Predictions of a model fitted to DFT for real and hypothetical materials

When ordered Ga0.5Al0.5SiAs (P6_3mc, no. 186) is calculated with ML-r2SCAN shifted to the HSE06 gap+SOC, the estimated absorption threshold measured from the band-gap energy is 0.886 eV. When CaHfSb(PO4)3 (R3c) is calculated with ML-r2SCAN shifted to the HSE06 gap, the estimated absorption threshold measured from the band-gap energy is 0.030 eV. When Bi4Sb2O11 (I-4m2, no. 119) is calculated with ML-r2SCAN shifted to the HSE06 gap, the estimated absorption threshold measured from the band-gap energy is 0.312 eV. When Rb2Np2U3TiO17 (P21/m) is calculated with ML-r2SCAN+U shifted to the HSE06 gap, the estimated absorption threshold measured from the band-gap energy is 0.140 eV.